{"compound": "Sr4TeSe2S", "space_group": "Imma", "method": "ML-r²SCAN + spin-orbit coupling", "linear spin-splitting coefficient of the conduction band [eV Å]": 0.000}
{"compound": "GdLu4Rh3O12", "space_group": "C2221", "method": "ML-r²SCAN + spin-orbit coupling", "linear spin-splitting coefficient of the conduction band [eV Å]": 0.085}
{"compound": "Li2TaNbS6", "space_group": "R3, #146", "method": "ML-r²SCAN + spin-orbit coupling", "linear spin-splitting coefficient of the conduction band [eV Å]": 0.162}
{"compound": "RbPbPO4", "space_group": "P21/m", "method": "ML-r²SCAN + spin-orbit coupling", "linear spin-splitting coefficient of the conduction band [eV Å]": 0.000}